Ti2NbSnC (Cmcm); ML-r²SCAN; electron-phonon resistivity at 300 K: 33.8 μΩ·cm